Estimates for ideal, clean interfaces

Q: What does ML-r2SCAN+rVV10 give for tetragonal SnO₂(100) on a triclinic Te₃SeO₈(001) substrate?
A: The work of separation is 0.43 J/m2.

Q: What does ML-r2SCAN+rVV10 give for rhombohedral HgIn(10-14) on a trigonal Te(10-10) substrate (remark: this method failed a lab check: work of separation)?
A: The work of separation is 0.76 J/m2.

Q: What does ML-r2SCAN+rVV10 give for tetragonal MoSi₂(110) on an α-Ti₃AlC₂(0001) substrate?
A: The work of separation is 4.69 J/m2.

Q: What does ML-r2SCAN+rVV10 give for cubic TmAu(110) on a triclinic HfZrO₄(101) [baddeleyite (-101)] substrate (remark: this method failed a lab check: work of separation)?
A: The work of separation is 2.16 J/m2.

Q: What does ML-r2SCAN+rVV10 give for Pnma HfSi(001) on Pm-3m FeNi3(110)?
A: The work of separation is 3.53 J/m2.

Task: estimate the ML-r2SCAN+rVV10 result for rhombohedral Ti₈C₅(01-15) on a cubic PrB₆(111) substrate.
Answer: work of separation 2.47 J/m2

Q: What does ML-r2SCAN+rVV10 give for rhombohedral Bi(01-12) on a tetragonal YPO₄(110) substrate (remark: this method failed a lab check: work of separation)?
A: The work of separation is 0.29 J/m2.

Q: What does ML-r2SCAN+rVV10 give for hexagonal Nb₃S₄(10-10) on a B2 VTc(110) substrate?
A: The work of separation is 2.43 J/m2.